Q: What does ML-r2SCAN meta-GGA give for GeBiPdN2 (Pmna)?
A: The bare plasma frequency ω_pl is 3.57 eV.

Q: What does ML-r2SCAN+rVV10 give for Sc2Ta4GeSe5S4 (Cmc21)?
A: The bare plasma frequency ω_pl is 1.14 eV.

Q: What does ML-r2SCAN meta-GGA give for NiIrCu (Cmcm)?
A: The bare plasma frequency ω_pl is 4.42 eV.

Q: What does ML-r2SCAN meta-GGA give for Ca3Zn5Al6 (Pmmn)?
A: The bare plasma frequency ω_pl is 3.67 eV.

Q: What does ML-r2SCAN meta-GGA give for AuInAl (Fddd)?
A: The bare plasma frequency ω_pl is 7.12 eV.

Task: estimate the ML-r2SCAN meta-GGA result for LaV2Pt (P42/mmc).
Answer: bare plasma frequency ω_pl 2.34 eV

Q: What does ML-r2SCAN meta-GGA give for Pu3ZrAs2Se2 (Pmmn)?
A: The bare plasma frequency ω_pl is 1.72 eV.

Q: What does ML-r2SCAN meta-GGA give for Sr2Ir3AuSb4 (P-4m2)?
A: The bare plasma frequency ω_pl is 4.08 eV.

Q: What does ML-r2SCAN meta-GGA give for Sc4Al21Co4Ir3 (Cm)?
A: The bare plasma frequency ω_pl is 2.66 eV.

Q: What does ML-r2SCAN+rVV10 give for LiAg3Se2 (Pn-3m)?
A: The bare plasma frequency ω_pl is 0.82 eV.

Task: estimate the ML-r2SCAN meta-GGA result for AlInSbS (P-3m1).
Answer: bare plasma frequency ω_pl 1.49 eV

Q: What does ML-r2SCAN meta-GGA give for GaY4Ag5 (P4/mmm)?
A: The bare plasma frequency ω_pl is 4.37 eV.

Task: estimate the ML-r2SCAN meta-GGA result for Al2CrS4 (Fd-3m).
Answer: bare plasma frequency ω_pl 1.52 eV

Task: estimate the ML-r2SCAN meta-GGA result for Hf35Cr8Bi5Te32 (Pmc2_1).
Answer: bare plasma frequency ω_pl 1.48 eV

Task: estimate the ML-r2SCAN, from the Fermi surface result for Lu3InN2 (P6_3/mmc).
Answer: average plasma frequency ω_p 4.22 eV

Q: What does ML-r2SCAN meta-GGA give for Sr2Cu3ZnGe4 (P-4m2)?
A: The bare plasma frequency ω_pl is 5.13 eV.

Q: What does ML-r2SCAN meta-GGA give for BaSrNi4Ag2Au2 (P4/nmm)?
A: The bare plasma frequency ω_pl is 3.18 eV.

Q: What does ML-r2SCAN meta-GGA give for Li5Ge3Sb (P321)?
A: The bare plasma frequency ω_pl is 2.77 eV.

Task: estimate the ML-r2SCAN meta-GGA result for SrGe2Zn (R-3m).
Answer: bare plasma frequency ω_pl 3.24 eV

Q: What does ML-r2SCAN meta-GGA give for ZrNiPt (Pnma)?
A: The bare plasma frequency ω_pl is 3.18 eV.

Q: What does ML-r2SCAN meta-GGA give for MgNi2 (Fd-3m)?
A: The bare plasma frequency ω_pl is 4.61 eV.

Q: What does ML-r2SCAN meta-GGA give for Ca8CuGe2 (C2/m)?
A: The bare plasma frequency ω_pl is 1.77 eV.

Q: What does ML-r2SCAN meta-GGA give for Mg3Ir2Ga7 (C2/c)?
A: The bare plasma frequency ω_pl is 3.30 eV.

Q: What does ML-r2SCAN meta-GGA give for Ca3Pt2Ge3 (Cmcm)?
A: The bare plasma frequency ω_pl is 3.49 eV.

Task: estimate the ML-r2SCAN meta-GGA result for Na20Co3Bi5Rh2 (Imm2).
Answer: bare plasma frequency ω_pl 1.51 eV

Task: estimate the ML-r2SCAN meta-GGA result for Mg4Cr4AgRh (P6_3/mcm).
Answer: bare plasma frequency ω_pl 2.35 eV

Q: What does ML-r2SCAN meta-GGA give for Mg4IrCu2 (R-3m)?
A: The bare plasma frequency ω_pl is 5.11 eV.

Q: What does ML-r2SCAN meta-GGA give for Zr28AlZn22In7Cu6 (P4mm)?
A: The bare plasma frequency ω_pl is 2.18 eV.

Task: estimate the ML-r2SCAN meta-GGA result for NbPd4Pt2 (C2/m).
Answer: bare plasma frequency ω_pl 3.63 eV

Task: estimate the ML-r2SCAN meta-GGA result for TaRhIr4 (Cmmm).
Answer: bare plasma frequency ω_pl 5.46 eV

Q: What does ML-r2SCAN+U+rVV10 give for BaV2SbO8 (P-3)?
A: The bare plasma frequency ω_pl is 0.93 eV.

Q: What does ML-r2SCAN meta-GGA give for Ca3PtRh3 (Cmcm)?
A: The bare plasma frequency ω_pl is 3.15 eV.